Machine-learning estimates, not calculations

We ran estimated r2SCAN+rVV10 on a film of cubic Ac(100) on cubic VRh3(100) and found that its work of separation W_sep is 3.28 J m⁻².